Estimated by a model fitted to DFT

With surrogate r²SCAN+rVV10, we obtain for Mo$_{2}$N(101) [I4$_{1}$/amd] on a V$_{3}$Sb(100) [Pm$\bar{3}$n] substrate a work per unit area to separate the interface into two free surfaces of 5.09 J m⁻².